Machine-learning estimates, not calculations

compound, functional, remark, work of separation [J/m²]
Pm-3n V3Sb(110) on Pm-3n V3Ge(110), ML-predicted r²SCAN+rVV10, -, 6.47
TiSi2(010) (Cmcm) on a rhombohedral B6P(10-11) substrate, ML-predicted r²SCAN+rVV10, this method failed a lab check: work of separation, 3.2
bcc W(111) on a hexagonal SrAgP(0001) substrate, ML-predicted r²SCAN+rVV10, this method failed a lab check: work of separation, 3.36
β-Ta2N(11-2-1) on a rock-salt PaAs(100) substrate, ML-predicted r²SCAN+rVV10, -, 2.73
Cmcm YGe(001) on C2/m Ta2Te3(20-1), ML-predicted r²SCAN+rVV10, -, 0.88
trigonal Co2AlSi2(11-20) on a C15 HfMo2(110) substrate, ML-predicted r²SCAN+rVV10, -, 4.18
hexagonal Re(10-10) on a cubic FeCo(110) substrate, ML-predicted r²SCAN+rVV10, -, 4.51
P63/mmc Ti2GaN(10-11) on P63/mmc AlTi4N3(0001), ML-predicted r²SCAN+rVV10, -, 4.19
tetragonal SrNb4O6(001) on a δ-NbN(100) substrate, ML-predicted r²SCAN+rVV10, -, 1.29
tetragonal Sr2TiO4(110) on an anti-bixbyite Mg3P2(110) substrate, ML-predicted r²SCAN+rVV10, -, 1.27
orthorhombic TlAgTe(001) on a trigonal CaMg2Sb2(10-11) substrate, ML-predicted r²SCAN+rVV10, -, 0.7
Fm-3m HfN(100) on P21/m NbSe3(10-1), ML-predicted r²SCAN+rVV10, -, 1.34
hexagonal TiB2(10-12) on a monoclinic Li3TaO4(001) substrate, ML-predicted r²SCAN+rVV10, this method failed a lab check: work of separation, 2.12
P6322 Ni3N(0001) on Pnma SnS(100), ML-predicted r²SCAN+rVV10, this method failed a lab check: work of separation, 1.71
TiSi2(021) (Cmcm) on a WC-type MoP(10-11) substrate, ML-predicted r²SCAN+rVV10, -, 3.08
Ce(001) on YAlO3(010) (orthorhombic perovskite structure), ML-predicted r²SCAN+rVV10, this method failed a lab check: a work of adhesion's change between two substrates, 2.91